Machine-learning estimates, not calculations

| Formula | Functional | Interfacial work of separation [J m-2] |
|---|---|---|
| LaVO₄(001) (P2₁/c) deposited on CuInS₂(101) (I4̄2d) | ML-r2SCAN+rVV10 | 0.6 |
| Fd-3m TiW(100) [bcc (100)] on I4/mmm In(110) | ML-r2SCAN+rVV10 | 3 |
| P-3m1 Ni2In3(0001) on Fm-3m TiC(100) | ML-r2SCAN+rVV10 | 1.5 |
| GaSb(110) (F4̄3m) deposited on GeO₂(110) (P4₂/mnm) | ML-r2SCAN+rVV10 | 0.9 |